Machine-learning estimates, not calculations

Task: estimate the ML-estimated r2SCAN+rVV10 result for I4/mmm ZrH2(112) on P63/mmc Zr2InN(0001).
Answer: W_sep 2.45 J/m^2

Task: estimate the ML-estimated r2SCAN+rVV10 result for tetragonal NbP (103) on a rhombohedral KNdS2 (10-11) substrate (remark: this method failed a lab check: work of separation).
Answer: W_sep 0.52 J/m^2

Task: estimate the ML-estimated r2SCAN+rVV10 result for cubic YPt3 (110) on a tetragonal AuI (001) substrate (remark: this method failed a lab check: work of separation).
Answer: W_sep 1.06 J/m^2

Q: What does ML-estimated r2SCAN+rVV10 give for trigonal TiSe2 (0001) on a hexagonal Mg (0001) substrate?
A: The W_sep is 1.01 J/m^2.

Q: What does ML-estimated r2SCAN+rVV10 give for tetragonal Sn (110) on a tetragonal La2BiO2 (103) substrate?
A: The W_sep is 0.87 J/m^2.

Task: estimate the ML-estimated r2SCAN+rVV10 result for tetragonal Ta4N5 (001) on a tetragonal KAlF4 (001) substrate (remark: this method failed a lab check: work of separation).
Answer: W_sep 0.44 J/m^2

Q: What does ML-estimated r2SCAN+rVV10 give for cubic Rb2PtCl6 (100) on a HfO2 (100) [Pca2_1] substrate?
A: The W_sep is 0.31 J/m^2.

Task: estimate the ML-estimated r2SCAN+rVV10 result for orthorhombic NiB (010) on a cubic Ir2P (110) substrate.
Answer: W_sep 3.36 J/m^2

Task: estimate the ML-estimated r2SCAN+rVV10 result for cubic YPt2 (111) on an orthorhombic BaSiO3 (001) substrate (remark: this method failed a lab check: work of separation).
Answer: W_sep 1.47 J/m^2

Task: estimate the ML-estimated r2SCAN+rVV10 result for orthorhombic ZrSi (010) on a tetragonal Sr2TiO4 (110) substrate (remark: this method failed a lab check: work of separation).
Answer: W_sep 0.98 J/m^2

Q: What does ML-estimated r2SCAN+rVV10 give for hexagonal WN (10-10) on a monoclinic Co2Al9 (011) substrate?
A: The W_sep is 2 J/m^2.

Task: estimate the ML-estimated r2SCAN+rVV10 result for cubic Cr3Si (100) on a trigonal Ni2In3 (0001) substrate.
Answer: W_sep 2.82 J/m^2

Task: estimate the ML-estimated r2SCAN+rVV10 result for I41md TaAs(101) on I4/mmm MoSi2(110).
Answer: W_sep 2.76 J/m^2

Q: What does ML-estimated r2SCAN+rVV10 give for orthorhombic Ca3SiO (110) on an orthorhombic Pb3O4 (110) substrate?
A: The W_sep is 1.63 J/m^2.

Task: estimate the ML-estimated r2SCAN+rVV10 result for hexagonal BaNiO3 (10-10) on a tetragonal Li2CN2 (101) substrate.
Answer: W_sep 0.73 J/m^2

Task: estimate the ML-estimated r2SCAN+rVV10 result for hexagonal Hf3Al3C5 (0001) on a cubic Si (111) substrate (remark: this method failed a lab check: work of separation).
Answer: W_sep 3.01 J/m^2

Task: estimate the ML-estimated r2SCAN+rVV10 result for cubic CoAl (110) on a hexagonal ZrNi3 (10-10) substrate.
Answer: W_sep 4.13 J/m^2

Task: estimate the ML-estimated r2SCAN+rVV10 result for cubic SiGe (110) on an orthorhombic Ge2ON2 (110) substrate.
Answer: W_sep 1.99 J/m^2

Task: estimate the ML-estimated r2SCAN+rVV10 result for rhombohedral LaCuO3 (01-12) on a cubic Ni (110) substrate.
Answer: W_sep 3.55 J/m^2

Task: estimate the ML-estimated r2SCAN+rVV10 result for cubic K2Pt (111) on a rhombohedral TlSbTe2 (0001) substrate.
Answer: W_sep 0.57 J/m^2

Q: What does ML-estimated r2SCAN+rVV10 give for cubic TbTe (100) on a cubic MgO (100) substrate (remark: this method failed a lab check: work of separation)?
A: The W_sep is 0.34 J/m^2.

Q: What does ML-estimated r2SCAN+rVV10 give for cubic YbIn (111) on a cubic Ir (111) substrate?
A: The W_sep is 3.4 J/m^2.

Q: What does ML-estimated r2SCAN+rVV10 give for cubic ZrIr3 (110) on a cubic Co2MnSi (110) substrate?
A: The W_sep is 5.12 J/m^2.

Q: What does ML-estimated r2SCAN+rVV10 give for Pd (111) on molybdenum disilicide-type MoSi2 (001) (remark: this method has passed no lab check, and failed one on pairs that react)?
A: The W_sep is 4.87 J/m^2.

Task: estimate the ML-estimated r2SCAN+rVV10 result for hexagonal BeO (11-20) on an orthorhombic AlTaO4 (010) substrate.
Answer: W_sep 2.21 J/m^2

Task: estimate the ML-estimated r2SCAN+rVV10 result for tetragonal CrO2 (110) on a cubic YNiSb (110) substrate (remark: this method failed a lab check: work of separation).
Answer: W_sep 2.6 J/m^2

Task: estimate the ML-estimated r2SCAN+rVV10 result for cubic NbO (100) on an orthorhombic Cu2GeTe3 (010) substrate.
Answer: W_sep 2.04 J/m^2

Task: estimate the ML-estimated r2SCAN+rVV10 result for hexagonal MoP (10-11) on an orthorhombic Ti3B4 (001) substrate.
Answer: W_sep 4.04 J/m^2

Q: What does ML-estimated r2SCAN+rVV10 give for Ag (001) on anti-CdI2-type Ta2C (01−11) (remark: this method has passed no lab check, and failed one on pairs that react)?
A: The W_sep is 2.58 J/m^2.

Task: estimate the ML-estimated r2SCAN+rVV10 result for cubic ThSe (100) on a hexagonal Be (0001) substrate.
Answer: W_sep 1.93 J/m^2

Task: estimate the ML-estimated r2SCAN+rVV10 result for cubic HoS (100) on a cubic SrTiO3 (100) substrate (remark: this method failed a lab check: work of separation).
Answer: W_sep 2.58 J/m^2

Task: estimate the ML-estimated r2SCAN+rVV10 result for cubic LiTl (110) on a hexagonal AlTi4N3 (0001) substrate.
Answer: W_sep 2.56 J/m^2